{"compound": "(210)-oriented Ca2CuMoN2 surface", "space_group": "P42/mnm, tetragonal", "method": "ML-DFT-PBEsol", "surface energy γ [J m⁻²]": 1.29}